Machine-learning estimates, not calculations

CaF2 (space group Fm-3m), C on Ca's site next to C on F's site
functional: ML-HSE06 hybrid DFT
remark: shallow levels aren't counted
transition level above valence band (-1/-2): 6.67 eV

gallium nitride (GaN), pair made of the gallium self-interstitial and a substitutional carbon impurity at the gallium site
functional: ML-estimated HSE06 hybrid DFT
remark: shallow levels aren't counted
transition level above valence band (+2/+1): 2.48 eV

theta-alumina (space group C2/m), pair made of an oxygen vacancy and a substitutional carbon impurity at the aluminum site
functional: ML-HSE06 hybrid DFT
remark: shallow levels aren't counted
transition level above valence band (+3/+1): 2.85 eV

indium phosphide (InP), pair made of interstitial chlorine and a substitutional tellurium impurity at the phosphorus site
functional: ML-predicted HSE06 hybrid DFT
remark: shallow levels aren't counted
transition level above valence band (+2/0): 0.48 eV

aluminum nitride (AlN), pair made of interstitial sodium and a substitutional beryllium impurity at the aluminum site
functional: estimated HSE06 hybrid DFT
remark: shallow levels aren't counted
transition level above valence band (+1/0): 0.38 eV

monoclinic HfO2 (space group P21/c), Fe on Hf's site next to interstitial Ni
functional: ML-estimated HSE06 hybrid DFT
remark: shallow levels aren't counted
transition level above valence band (+2/+1): 1.3 eV

HfSiO4 (space group I41/amd), C on Hf's site next to Si on Hf's site
functional: ML-HSE06 hybrid DFT
remark: shallow levels aren't counted
transition level above valence band (-4/-5): 7.03 eV

beta-Ga2O3 (space group C2/m), La on Ga's site next to Zn on Ga's site
functional: ML-estimated HSE06 hybrid DFT
remark: shallow levels aren't counted
transition level above valence band (0/-1): 1.19 eV

α-quartz germanium dioxide, pair made of an oxygen vacancy and a substitutional potassium impurity at the germanium site
functional: ML-estimated HSE06 hybrid DFT
remark: shallow levels aren't counted
transition level above valence band (+1/0): 2.2 eV

sinoite (disilicon dinitride oxide), pair made of a substitutional sulfur impurity at the oxygen site and a substitutional phosphorus impurity at the silicon site
functional: ML-HSE06 hybrid DFT
remark: shallow levels aren't counted
transition level above valence band (-1/-3): 5.99 eV

m-zirconia, pair made of a substitutional zinc impurity at the zirconium site and a substitutional indium impurity at the zirconium site
functional: ML-predicted HSE06 hybrid DFT
remark: shallow levels aren't counted
transition level above valence band (0/-1): 0.94 eV

β-silicon nitride (space group P6<sub>3</sub>/m), pair made of a substitutional bromine impurity at the nitrogen site and a substitutional silver impurity at the silicon site
functional: surrogate HSE06 hybrid DFT
remark: shallow levels aren't counted
transition level above valence band (0/-1): 2.58 eV

rutile titanium dioxide (space group P4<sub>2</sub>/mnm), pair made of a substitutional rhenium impurity at the titanium site and a substitutional silver impurity at the titanium site
functional: estimated HSE06 hybrid DFT
remark: shallow levels aren't counted
transition level above valence band (+2/0): 0.91 eV

germanium (Ge), pair made of a substitutional rhenium dopant and a substitutional silver dopant
functional: ML-HSE06 hybrid DFT
remark: shallow levels aren't counted
transition level above valence band (+1/0): 0.43 eV

HfZrO4 (space group Pc), P on Zr's site next to W on Hf's site, an ordered alloy
functional: ML-estimated HSE06 hybrid DFT
remark: shallow levels aren't counted
transition level above valence band (-2/-3): 4.88 eV

C (space group Fd-3m), Be on C's site next to interstitial Fe
functional: estimated HSE06 hybrid DFT
remark: shallow levels aren't counted
transition level above valence band (0/-1): 2.88 eV

zinc-blende SiGe (space group F-43m), Sn on Ge's site next to interstitial N, an ordered alloy
functional: ML-estimated HSE06 hybrid DFT
remark: shallow levels aren't counted
transition level above valence band (0/-1): 0.62 eV

gallium arsenide (GaAs), pair made of interstitial vanadium and a substitutional fluorine impurity at the arsenic site
functional: estimated HSE06 hybrid DFT
remark: shallow levels aren't counted
transition level above valence band (+3/+2): 0.17 eV

hexagonal La2O3 (space group P-3m1), C on O's site next to W on La's site
functional: surrogate HSE06 hybrid DFT
remark: shallow levels aren't counted
transition level above valence band (+1/0): 3.49 eV

silicon (Si), pair made of interstitial copper and a substitutional palladium dopant
functional: ML-predicted HSE06 hybrid DFT
remark: shallow levels aren't counted
transition level above valence band (+1/0): 0.48 eV

alpha-quartz silica, pair made of interstitial beryllium and a substitutional phosphorus impurity at the oxygen site
functional: estimated HSE06 hybrid DFT
remark: shallow levels aren't counted
transition level above valence band (+2/+1): 1.27 eV

rhombohedral LaAlO3 (space group R-3c), interstitial H next to interstitial N
functional: ML-HSE06 hybrid DFT
remark: shallow levels aren't counted
transition level above valence band (+3/+2): 1.05 eV

zircon (ZrSiO<sub>4</sub>), pair made of a silicon-on-oxygen antisite and a substitutional chlorine impurity at the oxygen site
functional: surrogate HSE06 hybrid DFT
remark: shallow levels aren't counted
transition level above valence band (+3/+1): 2.74 eV

tetragonal tin monoxide, pair made of a substitutional sulfur impurity at the oxygen site and a substitutional lutetium impurity at the tin site
functional: ML-predicted HSE06 hybrid DFT
remark: shallow levels aren't counted
transition level above valence band (0/-1): 0.28 eV